## Sr0.5Ca0.5SnO3/KTaO3 on Ba0.5Pb0.5Zr0.5Sn0.5O3(001)
an ML model of a dielectric-dependent hybrid with spin–orbit coupling results
remark: this method failed a lab check
valence band offset of Sr0.5Ca0.5SnO3 with respect to KTaO3: -0.60 eV

## cubic RhSi(110)/cubic PrN(100)
ML-r2SCAN+rVV10 with HSE06 band edges results
remark: this method failed a lab check; 4f levels left out
Schottky barrier height for electrons: -0.43 eV

## La13C5Se6(110) slab in C2/c
ML-r2SCAN+rVV10 results
surface energy γ: 0.87 J m-2

## Si0.37Sc0.35Y0.28OxNy glass (N/(N+O) = 0.3)
ML-r²SCAN results
remark: a learned potential made the glass
predicted gap with tail states: 3.25 eV

## W(110)/1L InSe junction
ML-r2SCAN+rVV10 with HSE06 band edges results
remark: this method failed a lab check
Schottky barrier height for electrons: 1.05 eV

## AgCuLiNaS6 in P6_3/m
ML-optB86b-vdW results
predicted band-gap energy: 0.19 eV

## MoW2N5 in Pc
ML-r²SCAN results
electron-phonon resistivity at 300 K: 49 μΩ cm

## amorphous B66Si16Na12Zn6 oxide
ML-r2SCAN with HSE06's shift results
remark: a learned potential made the glass; this method failed a lab check
predicted Tauc gap: 6.71 eV

## Cu in Fm-3m, dilute Pt solute
ML-r²SCAN results
solution energy referenced to the solute's elemental chemical potential: -0.59 eV

## Sr2Ag(PO4)2 in C2/m
ML-r²SCAN results
predicted band-gap energy: 0.80 eV

## 3C-SiC(100) with a Ni2Si overlayer
ML-r²SCAN results
γ_int: 1.85 J m-2

## CuGe3N4(100) slab in Aea2
ML-r²SCAN results
ionisation energy: 5.20 eV

## Si0.34Ga0.22Sn0.22In0.22O1.78 glass
ML-r2SCAN+rVV10 results
remark: a learned potential made the glass
dens.: 4.84 g/cm³

## BaZnZr2O6(0001) slab in R-3, from the bulk band edges
ML-r²SCAN results
ionisation energy: 4.87 eV

## Ge22S39Sb39 glass
ML-r2SCAN with HSE06's shift results
remark: a learned potential made the glass; this method failed a lab check
predicted Tauc gap: 0.58 eV

## Se41Si8Te51 glass
ML-r2SCAN+rVV10 results
remark: a learned potential made the glass
dens.: 4.90 g/cm³